Predictions of a model fitted to DFT (not calculations).

At the ML-DFT (r2SCAN) level, the a-Al2O3–Co3Rh interface, with 4.5 interfacial O atoms per nm² (remark: a learned potential made the glass) shows a unrelaxed work of separation of 2.0 J/m².
According to ML-r²SCAN+rVV10 with HSE06 band edges, the NaCl (001)/Pt (001) interface has an electron barrier of 3.4 eV.